Output of a DFT surrogate for known or invented materials (not calculations):

ML-r²SCAN+U+rVV10 gives MnLiNaCl$_{6}$ (No. 149) a frequency of the uppermost LO branch as q → 0 of 387 cm^-1.